ML-DFT (r2SCAN) predicts that Nb5Pd3 (I4/mcm) has an average linear thermal expansion coefficient at 300 K of 8.2 ppm/°C.

ML-r2SCAN+rVV10 predicts that Lu2HfSnS6(001) surface (Pm) has a surface formation energy of 0.29 J m⁻².

ML-r2SCAN+rVV10 with HSE06 band edges gives Pb(001) bonded to Ca-terminated CaSnO3(010) a Schottky barrier height for electrons of 0.77 eV.

ML-DFT (r2SCAN) gives HfRe on amorphous SiO2 (remark: a learned potential made the glass; this method failed a lab check) an EWF of 3.71 eV.

ML-r2SCAN with HSE06 band edges gives Ta3Sn/Ge(001) (remark: this method failed a lab check) a Schottky barrier height for electrons of 0.57 eV.

ML-r2SCAN+rVV10 with HSE06 band edges gives Fm-3m TiN(100) on Cmcm Mg3NbN3(010) (remark: this method failed a lab check) a Schottky barrier height for electrons of 0.28 eV.

ML-r2SCAN with HSE06 band edges predicts that TaSn2/Si(111), with Ga segregated at the interface (remark: this method failed a lab check) has a Schottky barrier height for electrons of 0.61 eV.

ML-DFT (r2SCAN) gives the (110) surface of Hf2Ga (I4/mcm) a surface formation energy of 2.23 J m⁻².

ML-DFT (r2SCAN) gives BaHfV2O8 (P-3m1) an ε(0) of 16.7.

ML-hybrid DFT (HSE06) gives a S_{Si} center in CdSiS3 (P2_1/c) (remark: further charges may be stable) a trap level Et − Ev (0/-) of 1.96 eV.

ML-r2SCAN+rVV10 with HSE06 band edges gives 1L-PtTe2 in contact with IrO2(110) (remark: this method failed a lab check) a Schottky barrier height for electrons of 0.81 eV.

ML-r2SCAN with HSE06's shift predicts that a-(P2O5)0.316(MgO)0.5(ZrO2)0.184 (remark: a learned potential made the glass; this method failed a lab check) has a predicted Tauc bandgap Eg of 5.91 eV.

ML-DFT (r2SCAN) gives TiTaCoNiSi2 (R3m) a shear modulus G of 116 GPa.

ML-DFT (r2SCAN) gives Ga3La on amorphous SiO2 (remark: a learned potential made the glass) a rigid work of separation of 1.25 J m⁻².

ML-DFT (r2SCAN) gives Ba6Sn2OS (Fm-3m) a formation energy from the elements of -1.51 eV atom⁻¹.

ML-r2SCAN+rVV10 gives Li5Si2(10-14) surface (R-3m) a surface formation energy of 0.82 J m⁻².

ML-DFT (r2SCAN) gives LaMg2GaO5(010) surface (Cmcm) an E_vac − E_VBM of 5.88 eV.

ML-HSEsol predicts that Tl2BaHfSe4 (I-42m) has an electronic contribution to the dielectric constant of 6.40.

ML-DFT (r2SCAN) predicts that V7Cr2Ir10W (Im-3m) has a formation energy from the elements of -0.44 eV atom⁻¹.

ML-r2SCAN+rVV10 predicts that Ca3Y2Sn4 (P2_1/m) has a formation energy from the elements of -0.80 eV atom⁻¹.

ML-r2SCAN+rVV10 gives monolayer WSe2 on TaS2 an unrelaxed W_sep of 0.35 J m⁻².

ML-DFT (r2SCAN) predicts that Ag3NbCl2F6 (C2/m) has an electron band mass of 4.6 m_e.

ML-HSE06 + spin-orbit coupling predicts that the In0.5625Ga0.4375P/Si interface grown on GaAs(110) (remark: this method failed a lab check) has a conduction band offset ΔEc (positive if lower in In0.5625Ga0.4375P) of -0.50 eV.

ML-DFT (r2SCAN) predicts that La2AsO (Pmmn) has a bulk modulus K of 77 GPa.